Machine-learning estimates, not calculations

| Formula | Theory | Remark | Work of interfacial separation [J/m²] |
|---|---|---|---|
| P$\bar{4}$3m Cu$_{3}$NbSe$_{4}$ (100) covered by I4/mmm Gd$_{2}$BiO$_{2}$ (001) | estimated r²SCAN+rVV10 | this method failed a lab check: work of separation | 1.8 |
| P2$_{1}$3 FeSi (110) covered by Fd$\bar{3}$m NdMg$_{2}$ (111) | estimated r²SCAN+rVV10 | this method failed a lab check: work of separation | 3 |
| P2$_{1}$/c Pd$_{7}$Se$_{2}$ (001) covered by Fm$\bar{3}$m YB$_{12}$ (110) | estimated r²SCAN+rVV10 | - | 3 |
| Pm$\bar{3}$m HoRh (110) covered by Fddd TiSi$_{2}$ (010) | estimated r²SCAN+rVV10 | - | 3 |
| P$\bar{4}$3m Cu$_{3}$NbS$_{4}$ (100) covered by Fm$\bar{3}$m LaN (100) | estimated r²SCAN+rVV10 | - | 1.3 |
| Fm-3m PaAs(100) on P63/mmc WSe2(0001) | estimated r²SCAN+rVV10 | this method failed a lab check: work of separation | 0.5 |
| P63/mmc Zr2InN(0001) on Im-3m Ta(110) | estimated r²SCAN+rVV10 | - | 4.2 |
| P-62m Pd2Si(10-10) on Fm-3m Ir(111) | estimated r²SCAN+rVV10 | - | 4 |